Estimated by a model fitted to DFT

Crystal, Case, Method, Remark, Result
monoclinic hafnium dioxide, (Ni_i + Cu_i) complex, surrogate HSE06 hybrid DFT, shallow levels aren't counted, charge-state transition level (2-/1-) referenced to the VBM 5.5 eV
beta-gallia, (Na_Ga + Be_Ga) complex, ML-estimated HSE06 hybrid DFT, shallow levels aren't counted, charge-state transition level (1-/0) referenced to the VBM 1.2 eV